Approximate values: calculated results with some random noise added.

System: Be in place of Al or Ga at the interface of AlN on GaN(0001) (2.85×10¹⁴ per cm²); functional: approximate HSE06; energy relative to the main interface site (in place of Ga, in the interior of GaN): 0.03 eV.
For the Al0.25Ga0.75As/GaAs(001) heterojunction with an interfacial Bi_As defect (1.56×10¹⁴/cm²), we find the approximate r2SCAN energy relative to the main interface site (in place of As, in the eighth atomic layer of GaAs) to be about 0.00 eV.
As for Mg substituting for Ge or Si at the Si/Si0.75Ge0.25(001) interface (1.66×10¹⁴/cm²) (remark: the alloy is an ordered stand-in), the energy relative to the main interface site (in place of Si, in the interior of Si0.75Ge0.25) with approximate r2SCAN comes out at about 0.05 eV.
For the energy relative to the main interface site (as an interstitial, in the interior of Si0.25Ge0.75) of Cl in an interfacial interstitial site of the Ge-on-Si0.25Ge0.75(001) heterostructure (1.59×10¹⁴/cm²) (remark: another sort of site lies lower; the alloy is an ordered stand-in), approximate r2SCAN yields about 0.01 eV.
